ML estimates (not calculations):

We ran ML-r2SCAN+D3 on glassy Ga0.14Ge0.13Te0.73 (remark: a learned potential made the glass) and found that its energy of formation is -0.05 eV atom⁻¹. When a Sb (0001)/LaScO3 (100) stack is calculated with ML-r2SCAN+rVV10 (remark: this method failed a lab check), the work of interfacial separation per unit area is 0.40 J/m². When a (10-2)-oriented surface of yttrium niobium oxide (YNb3O9) (P2_1) (from the bulk band edges) is calculated with ML-DFT (r2SCAN), the ionization potential is 7.66 eV. We ran an ML model of a dielectric-dependent hybrid with spin–orbit coupling on the junction between β-In0.5Al0.5GaO3 and β-Ga0.75Al1.25O3, pseudomorphic on β-AlIn0.25Ga0.75O3(−201) (remark: this method failed a lab check) and found that its valence band offset (first layer relative to the second layer) is 0.72 eV. We ran ML-r2SCAN+U on the (21-1) surface of SnMoF6 (P-1) (from the bulk band edges) and found that its ionization potential is 6.81 eV. When glassy Si0.78Sn0.18In0.04O1.98 is calculated with ML-r2SCAN+rVV10 (remark: a learned potential made the glass), the formation energy E_f is -2.65 eV atom⁻¹. When SrSnSe2 (Pmc21) is calculated with ML-r2SCAN+rVV10, the electron band mass is 0.258 m_e. We ran ML-r2SCAN+rVV10 on Sn3Ca2Te4Se (P1) and found that its electron band mass is 0.236 m_e.